Calculated results with some random noise added

{"compound": "β-Ga2O3", "system": "1NN complex of the O interstitial with one Zr atom in place of a host Ga atom", "method": "approximate HSE06", "transition level above valence band (+2/+1) [eV]": 0.88}
{"compound": "bulk hexagonal BN", "system": "B_N-Mg_B complex", "method": "approximate HSE06", "remark": "B_N–Mg_B(-3) has rearranged away from the named sites; B_N–Mg_B(-3) may not be converged", "-1/-3 thermodynamic level below the CBM [eV]": 0.78}
{"compound": "polar orthorhombic HfO2", "system": "Ta_Hf-H_i pair", "method": "approximate HSE06", "remark": "some electrons of Ta_Hf–H_i(-5) may be the host's own; some electrons of Ta_Hf(-4) may be the host's own", "association energy for Ta_Hf(-4) + H_i(-1) → Ta_Hf–H_i(-5) [eV]": 0.19}
{"compound": "SiC", "space_group": "P63mc", "system": "Mo migration by the interstitial mechanism, 4H, charge 0", "method": "approximate r2SCAN", "remark": "The lowest form's or the saddle's largest moves, in the smaller cell and then in HSE06, add up to over 0.8 Å, so HSE06's value is less sure; If the spin changes on the way, to 2 unpaired electrons, the barrier in r2SCAN could be as low as 3.34 eV", "migration barrier (within the (0 0 1) plane) [eV]": 3.4}
{"compound": "In0.5Ga0.5As, with In and Ga in alternate (001) planes (the real alloy is mostly random)", "system": "Be occupying one Ga site adjacent to S substituting for As", "method": "approximate HSE06", "binding energy (positive if they attract) (between neutral defects) [eV]": 0.71}
{"compound": "GeO2", "space_group": "P42/mnm", "system": "migration of interstitial Si, rutile, charge +4", "method": "approximate HSE06", "migration energy (along [0 0 1]) [eV]": 1.07}
{"compound": "bulk 2H-MoS2", "system": "complex of niobium on the molybdenum site and a V_S vacancy", "method": "approximate HSE06", "binding energy with pair and constituents neutral [eV]": 0.18}
{"compound": "diamond-cubic Ge", "system": "nearest-neighbor pair of a lithium interstitial and a boron atom occupying a germanium site", "method": "approximate HSE06", "fixed-charge binding energy (q = 0) [eV]": 0.47}
{"compound": "ZrO2", "system": "diffusing Pt interstitials in the +2 charge state, monoclinic", "method": "approximate r2SCAN", "hopping barrier for long-range diffusion (along [1 0 1]) [eV]": 3.7}
{"compound": "HfZrO4", "space_group": "Pc", "system": "complex of gallium replacing a hafnium atom and a titanium atom occupying a hafnium site, an ordered alloy", "method": "approximate HSE06", "remark": "the host may rearrange around Ga_Hf–Ti_Hf(+1); the host may rearrange around Ga_Hf–Ti_Hf(+2)", "transition level above valence band (+2/+1) [eV]": 0.38}
{"compound": "wurtzite GaN", "space_group": "P63mc", "system": "one H atom in an interstitial position paired with one Si atom in place of a host Ga atom at nearest-neighbour distance", "method": "approximate HSE06", "neutral binding energy [eV]": 1.07}
{"compound": "alpha-Al2O3", "system": "V_Al vacancy beside Ga at an Al site", "method": "approximate HSE06", "remark": "Ga_Al–v_Al(+1) can rearrange into a lower defect; Ga_Al–v_Al can rearrange into a lower defect", "transition level above valence band (+1/0) [eV]": 0.15}
{"compound": "YOF", "space_group": "R-3m", "system": "calcium migration by the interstitial mechanism, rhombohedral, charge +2", "method": "approximate HSE06", "remark": "In r2SCAN the search met a form with two or more host atoms on other elements' sites, 2.2 eV under the path's top", "diffusion barrier (in all three dimensions) [eV]": 4.04}
{"compound": "zinc-blende BAs", "system": "Si at a site normally held by B paired with a vacancy left by a missing B atom at nearest-neighbour distance", "method": "approximate HSE06", "binding energy (positive if they attract) (Si_B(+1) + v_B(-2) → Si_B–v_B(-1)) [eV]": 1.28}
{"compound": "wurtzite AlN", "space_group": "P63mc", "system": "B substituting for Al adjacent to a single Zr atom replacing Al", "method": "approximate HSE06", "remark": "some electrons of B_Al–Zr_Al(-2) may be the host's own", "binding energy associated with B_Al(0) + Zr_Al(-1) + e⁻ → B_Al–Zr_Al(-2) [eV]": 0.87}
{"compound": "2H-WSe2", "system": "extra, interstitial hydrogen atom beside niobium at a tungsten site", "method": "approximate HSE06", "reaction energy gain for Nb_W(-1) + H_i(+1) → Nb_W–H_i(0) [eV]": 0.71}